amorphous Ta/Si-doped Y₂O₃ (6 cation % Ta and 4 cation % Si); ML-DFT (r2SCAN) (remark: a learned potential made the glass); static relative permittivity: 18.4